crystal & symmetry & system & theory & remark & result \\
\hline
CaKO8ReW & P2/c & (010)-oriented surface, from the bulk band edges & ML-HSE06 & - & ionization potential 7.7 eV \\
a-NbSiHfON (19.8 at.% Nb, 12.4 at.% Si, 3.2 at.% Hf, 33 at.% O and 31.7 at.% N) & - & - & ML-r2SCAN+rVV10 & a learned potential made the glass & modulus of elasticity in tension 134 GPa \\
monolayer BiOI on RhTe2 & - & - & ML-r2SCAN+rVV10 with HSE06 band edges & this method failed a lab check & n-type Schottky barrier 0.2 eV \\
Bi4Ga2Mo3Ru6 & Fm-3m & (111)-oriented surface & ML-r²SCAN & - & electron work function 4.3 eV \\
amorphous C55Si21N24 at 2.903 g/cm³ & - & - & ML-r²SCAN & a learned potential made the glass & low-frequency dielectric constant 12 \\
Si(110) (Fd-3m)/MgBr2(0001) (P-3m1) interface & - & - & ML-r2SCAN+rVV10 & this method failed a lab check & ideal work of separation (W_sep) 0.2 J/m² \\
Mn3Te2P2O17 & R3m & - & ML-r²SCAN & - & shear modulus 65 GPa \\
C20H8F6O6 & P-1 & - & ML-r2SCAN+rVV10 & - & incompressibility 15 GPa \\
CuScSe4Zr & Imma & at a temperature of 300 K & ML-r²SCAN & - & lattice thermal conductivity κ_pure of isotopically pure material 4 W/(m·K) \\
BaHCl(001) (P4/nmm)/BaTiO3(100) (Amm2) heterojunction & - & - & ML-r2SCAN+rVV10 with HSE06 band edges & - & VBO (BaHCl relative to BaTiO3) 1.0 eV \\
ordered Ta0.8Nb0.2 & I4/m & (130)-oriented surface & ML-r²SCAN & - & electron work function 4.1 eV \\
CsNdMgTe3 & Cmcm & - & ML-r²SCAN & 4f levels left out & predicted energy gap 2.0 eV \\
KSc(SO4)2 & P-3m1 & (0001) surface & ML-r2SCAN+rVV10 & - & ionization potential 6.2 eV \\
SrN2O6(100) (Pa-3)/Sc4C3(100) (I-43d) interface & - & - & ML-r2SCAN+rVV10 & this method failed a lab check & ideal work of separation (W_sep) 2.6 J/m² \\
B2CaH8 & Pmna & - & ML-r²SCAN & - & hole effective mass 1.8 m_0 \\
Au(111) on KMgF3(110) (cubic perovskite structure) & - & - & ML-r2SCAN+rVV10 with HSE06 band edges & - & n-type Schottky barrier 4.3 eV \\